Estimates, from a fitted model

ML-estimated unit-cell parameter a [Å]:
Ia-3 Tl2S0.6Se2.4, 10.8
P6_3/mcm CuGaSc, 6.24
P6_3mc Al0.1Ga0.9N, 3.46
I4_1/amd SiAg6SeO8, 7.3
P4/mbm Pb2CH2O2.7S0.3, 10.2
P4_2/mnm BrLu2Pt2, 5.95
Fm-3m TaHNi2, 5.25
P6_3/mmc AlTa2O, 4.02
Fd-3m Er2Te2O7, 9.5
R-3 NaPH6, 7.6
Fm-3m ZrPd2F0.8In0.2, 8.0